Machine-learning estimates, not calculations

When Pd interstitial with charge +2 in YOF (R-3m) (rhombohedral) is calculated with ML-r2SCAN, the migration barrier is 2.01 eV.